CoSi2(110)/1L-h-BN by ML-r2SCAN+rVV10 → unrelaxed separation energy per unit area 0.32 J m⁻²
Co9Ga4V2Al4Mn (space group P4/mmm, no. 123) by ML-DFT (r2SCAN) → incompressibility 177 GPa